Estimates, from a fitted model

The standard ML-estimated nanoindentation hardness of P0.08Si0.92C4.2 is 42.0 GPa.